Rough figures, taken from calculations and perturbed at random.

Note that the approximate r2SCAN with HSE06 band edges electron barrier for a NiSi2/Si(100) stack, with segregated W (remark: this method failed its lab check) is about 0.08 eV.
If approximate r2SCAN+rVV10 with HSE06 band edges is used for the Ta(110)/HfO2(111) (baddeleyite structure) interface, the resulting electron barrier is about 1.57 eV.
Approximate r2SCAN with HSE06 band edges puts the electron barrier for Ru2Si on diamond(111) (remark: this method failed its lab check) at about 4.32 eV.
The predicted electron barrier for a Pt2Si/Ga2AsSb(110) stack (remark: this method failed a lab check: a barrier's change between two contacts on one III–V crystal; this method failed a lab check: a barrier's change between two nitrides or other such compounds on Si or Ge), using approximate r2SCAN with HSE06 band edges, is 0.28 eV.
The electron barrier for an Y2C/F-terminated diamond(111) stack (remark: this method failed its lab check), according to approximate r2SCAN with HSE06 band edges, is 1.57 eV.
Using approximate r2SCAN+rVV10 with HSE06 band edges, we find that the electron barrier for Pt(111) on La2SiO5(−101) (X1 oxyorthosilicate structure) is 3.89 eV.
